monoclinic Ag2La2Te3S (space group No. 5) by ML-r2SCAN+rVV10 => mean lattice thermal conductivity with one isotope of each element at 300 K by the Boltzmann equation in r2SCAN 0.67 W/(m K)
tetragonal Zr3Nb2CrGa9B3 (space group No. 139) by ML-DFT (r2SCAN) => energy of formation -0.50 eV/atom
triclinic Zn2Co3O8 (space group No. 2) by ML-r2SCAN+U => hole mass 3.5 m_e
orthorhombic CaIn5 (space group No. 71) by ML-DFT (r2SCAN) => plasma frequency 6.15 eV
triclinic BaLaCeZrO6 (space group No. 2) by ML-DFT (r2SCAN) => mean lattice thermal conductivity with one isotope of each element at 300 K by the Boltzmann equation in r2SCAN 2.00 W/(m K)
Cd0.8125Zn0.1875Se/In0.0625Al0.9375As0.9375P0.0625 heterojunction, (110) orientation, at the in-plane lattice constant of InP by ML-HSE06 + SOC (remark: this method failed a lab check) => hole barrier from the first layer into the second -0.49 eV
crystalline HfTiRh2 on amorphous ZrO2 by ML-DFT (r2SCAN) (remark: a learned potential made the glass) => unrelaxed work of separation 3.80 J/m²
AgGe2O4 (space group I41/amd) by ML-hybrid DFT (HSE06) => estimated band gap 0.00 eV
triclinic Y4MnZn (space group No. 2), (101) surface by ML-DFT (r2SCAN) => work function 3.07 eV
monoclinic Sc4SnSSe2 (space group No. 10) by ML-r2SCAN+rVV10 => plasma frequency 3.60 eV
tetragonal BiSn4Te3 (space group No. 139) by ML-r2SCAN+rVV10 => plasma frequency 4.15 eV
F-43m InAs(110) on Pm-3m KMgF3(110) by ML-r2SCAN+rVV10 (remark: this method failed a lab check) => work of separation 0.56 J/m²
monoclinic CuSiAsTe (space group No. 12), (001) surface by an ML model of the study of adsorption in HSE06+D4 (starting from r2SCAN's structures) => adsorption energy of HCOO by HSE06+D4 -1.07 eV
Fe2O3 (space group Ima2), (100) surface by ML-DFT (r2SCAN) => surface energy 0.99 J/m2
orthorhombic Na3Au5S4 (space group No. 37) by ML-r2SCAN+rVV10 => bulk modulus 31.1 GPa
Mg2Sc3IrPd3 (space group P63/mmc), Ir and Mg on each other's sites, charge: 0 by ML-DFT (r2SCAN) => energy to exchange two nearby atoms 1.60 eV
orthorhombic CaLa(O2)2F (space group No. 19) by ML-DFT (r2SCAN) => electronic permittivity 3.23
In0.125Ga0.875As0.25Sb0.75/InAs0.1875P0.5Sb0.3125 heterojunction, (001) orientation, at the in-plane lattice constant of InAs by ML-HSE06 + SOC (remark: this method failed a lab check) => electron barrier from the first layer into the second -0.24 eV
tetragonal GaIn4Sb5 (space group No. 82) by ML-r2SCAN+rVV10 => shear modulus 24.6 GPa
tetragonal Ag9GaAl2 (space group No. 123) by ML-DFT (PBEsol) => shear modulus 28.2 GPa
amorphous ZrAlOxNy (Zr:Al = 75:25, O:N = 81:19) by ML-DFT (r2SCAN) (remark: a learned potential made the glass) => static dielectric constant 22.3
tetragonal Ca2MgSnAs3Pd4 (space group No. 123) by ML-DFT (r2SCAN) => phonon-limited resistivity at 300 K 36.6 μΩ cm
tetragonal NaGaGe (space group No. 129) by ML-DFT (r2SCAN) => plasma energy in r2SCAN 2.83 eV
Fe0.63Si0.18B0.19 glass by ML-DFT (r2SCAN) (remark: a learned potential made the glass; the modulus is about 15% above a fully relaxed glass's) => Young's modulus 183 GPa
CaY3Mg16PdAu3 (space group P-62m), (10-10) surface by ML-DFT-LDA => surface energy 0.96 J/m2
Bi2As2Se3S3 (space group P4/n) by ML-HSE06, on the structure from r2SCAN+rVV10 => electronic permittivity in HSE06 10.7
triclinic tellurium(VI) oxide (space group No. 2) by ML-r2SCAN+rVV10 => estimated band gap 2.03 eV
TcLa deposited on a-HfO2 by ML-DFT (r2SCAN) (remark: a learned potential made the glass; this method failed a lab check) => effective work function 3.30 eV
hexagonal Ni2GeSbRh2 (space group No. 194) by ML-DFT (r2SCAN) => estimated band gap 0.00 eV
cubic sodium bismuth disulfide (space group No. 227), Cl on the S site (Cl(S)) by ML-r2SCAN+rVV10 with HSE06 band edges (remark: further charges may be stable) => transition level above valence band (+1/0) 2.19 eV
orthorhombic HfZr2Nb3Si6 (space group No. 26) by ML-DFT (r2SCAN) => mean linear thermal expansion at 300 K 7.4 ppm/K
orthorhombic BaLa3Si4HgRu4 (space group No. 46) by ML-DFT (r2SCAN) => plasma frequency 2.08 eV